ML-r²SCAN with HSE06 band edges gives oxygen-site nitrogen in Li27Am3VO22 (P4/mmm) (remark: further charges may be stable) a transition level ε(0/-) measured down from the CBM of 1.1 eV.
ML-HSE06 predicts that tantalum-site titanium in lithium orthotantalate (Li3TaO4) (P2/c) (remark: further charges may be stable) has a transition level ε(0/-) measured down from the CBM of 4.8 eV.